Machine-learning estimates, not calculations

According to surrogate r2SCAN+rVV10, the orthorhombic Cu$_3$Sn (100)/FeB-type ZrGe (010) interface has a work of separation of 2.25 J/m². According to surrogate r2SCAN+rVV10, the C15 LuIr$_2$ (110)/wurtzite-derived Zn$_2$PN$_3$ (100) interface (remark: this method failed a lab check: work of separation) has a work of separation of 2.35 J/m². At the surrogate r2SCAN+rVV10 level, a CuAu (101)/Ta$_3$N$_5$ (011) stack (remark: this method failed its lab check) shows a work of separation of 1.3 J/m². At the surrogate r2SCAN+rVV10 level, the bcc Ta (110)/α-Cr$_2$O$_3$ (0001) interface (remark: this method failed a lab check: work of separation) shows a work of separation of 2.82 J/m². According to surrogate r2SCAN+rVV10, the tetragonal TiAl$_3$ (001)/orthorhombic CoB (210) interface has a work of separation of 4.46 J/m². At the surrogate r2SCAN+rVV10 level, the rock-salt InTe (111)/monoclinic Gd$_3$BiO$_3$ (001) interface (remark: this method failed a lab check: work of separation) shows a work of separation of 0.73 J/m². At the surrogate r2SCAN+rVV10 level, Pmmn Cu3Sn(001) on Fm-3m Li2O(111) (remark: this method failed a lab check: work of separation) shows a work of separation of 0.61 J/m². At the surrogate r2SCAN+rVV10 level, P63/mmc Mg(0001) on P41212 Ti5Si4(001) shows a work of separation of 1.98 J/m². At the surrogate r2SCAN+rVV10 level, GaP(111)B with a RbLaS₂(0001) overlayer shows a work of separation of 0.56 J/m². At the surrogate r2SCAN+rVV10 level, Pm-3n W(100) on Fd-3m Si(100) (remark: this method failed a lab check: work of separation) shows a work of separation of 4.43 J/m². At the surrogate r2SCAN+rVV10 level, the tetragonal Cs$_2$HgO$_2$ (001)/cubic BAs (100) interface shows a work of separation of 0.41 J/m². According to surrogate r2SCAN+rVV10, the bcc W (100)/hexagonal WS$_2$ (0001) interface (remark: this method failed a lab check: work of separation) has a work of separation of 1.7 J/m².